Approximate values: calculated results with some random noise added.

For Hf diffusing interstitially in θ-Al2O3 (charge state +2) (remark: r2SCAN's barrier changed by +0.30 eV from the smaller supercell to the larger, so it may not be converged in the cell's size), approximate HSE06 gives the migration energy (Em) parallel to [0 1 0] as about 2.16 eV.
For vanadium diffusing interstitially in wurtzite ZnO (charge state +2, unpaired electrons: 3) (remark: In r2SCAN a form with the displaced host atom further from the guest, or the host further rearranged, lies up to 0.2 eV below the lowest compact form; At the lowest form or the saddle a carrier is only weakly bound, and spreads over much of the supercell), the migration barrier in the (0 0 1) plane at the approximate HSE06 level of theory is 1.1 eV.
As for Sb migration by the vacancy mechanism in InGaAs2 (P-4m2, ordered zinc-blende, on As's site, paired with a vacancy of As, charge +1), the migration energy (Em) for three-dimensional transport with approximate HSE06 comes out at 2.84 eV.
We consider Ge diffusing interstitially in rutile TiO2 (charge state +4) (remark: The test that the top is a first-order saddle didn't settle), for which the approximate r²SCAN migration energy (Em) parallel to [0 0 1] is about 0.46 eV.
The approximate HSE06 number for the migration energy (Em) for three-dimensional transport of Ca diffusing interstitially in diamond-cubic C (charge state +2, unpaired electrons: 2) (remark: In r2SCAN a form with the displaced host atom further from the guest, or the host further rearranged, lies up to 0.6 eV below the lowest compact form; If the spin changes on the way, to 0 unpaired electrons, the barrier in r2SCAN could be as low as 2.29 eV, or lower if opposite spins part; If the spin changes on the way, to 0 unpaired electrons, the barrier in HSE06 could be as low as 2.50 eV, or lower if opposite spins part) is 2.7 eV.
Entry for Hf diffusing interstitially in rock-salt MgO (charge state +2, unpaired electrons: 2) (remark: If the spin changes on the way, to 0 unpaired electrons, the barrier in r2SCAN could be as low as 0.82 eV; If the spin changes on the way, to 0 unpaired electrons, the barrier in HSE06 could be as low as 0.78 eV): approximate HSE06 migration energy (Em) for three-dimensional transport = 1.86 eV.
The table lists the approximate HSE06 migration energy (Em) parallel to [0 0 1] for Ag migration by the interstitial mechanism in GeO2 (P42/mnm, rutile, charge +1) as 0.18 eV.
Approximate HSE06 migration energy (Em) parallel to [0 0 1] for Cl diffusing interstitially in zircon-type ZrSiO4 (charge state -1) (remark: In r2SCAN a form with the displaced host atom further from the guest, or the host further rearranged, lies up to 0.5 eV below the lowest compact form): 0.18 eV.
Our approximate r²SCAN estimate of the migration energy (Em) parallel to [1 0 1] for Sn diffusing interstitially in monoclinic ZrO2 (charge state +4) is 2.06 eV.
Checked the approximate HSE06 migration barrier in the (0 0 1) plane for Cd migration by the vacancy mechanism in BeO (P63mc, wurtzite, on Be's site, paired with a vacancy of Be, charge -2) and got about 2.0 eV.
